These calculated values have been blurred a little, so none is exact

β-gallium sesquioxide, C dopant on an O site adjacent to an Al dopant on a Ga site by approximate HSE06 (remark: Al_Ga–C_O(+4) has rearranged away from the named sites; Al_Ga–C_O(+2) has rearranged away from the named sites; the host may rearrange around Al_Ga–C_O(+2)) -> (4+/2+) charge transition level above the VBM 2.56 eV
monoclinic HfO2 in P21/c, Ba on Hf's site next to interstitial Li by approximate HSE06 (remark: at or just beyond a band edge in HSE06) -> (1−/3−) charge transition level above the VBM 5.91 eV
h-boron nitride in P6$_3$/mmc, Be dopant on a B site adjacent to an Al dopant on a B site by approximate HSE06 -> (0/1−) charge transition level above the VBM 1.36 eV
diamond cubic elemental silicon, native Si interstitial adjacent to a substitutional Sn atom by approximate HSE06 -> (2+/0) charge transition level above the VBM 0.45 eV
corundum (aluminum(III) oxide), O vacancy adjacent to a C dopant on an O site by approximate HSE06 (remark: C_O–v_O(+4) may not be converged) -> (4+/2+) charge transition level above the VBM 2.02 eV
monoclinic zirconium(IV) oxide in P2$_1$/c, interstitial H atom adjacent to an Al dopant on a Zr site by approximate HSE06 (remark: the host may rearrange around Al_Zr–H_i(+2)) -> (2+/1+) charge transition level above the VBM 0.35 eV